Predictions of a model fitted to DFT for known or invented materials (not simulated directly):

Formula & Symmetry & Method & Shear modulus of elasticity [GPa] \\
\hline
AlGaAc$_{2}$O$_{6}$ & No. 26 & ML-r2SCAN & 99 \\